Surrogate-model predictions

Formula, Case, Method, "E_b (Al_{Si}⁻ + Al_{Si}⁻ → (Al_{Si}-Al_{Si})²⁻, positive = bound) [eV]"
4H-SiC, Al-Al pair (Al_{Si}–Al_{Si}), ML-predicted HSE, -0.52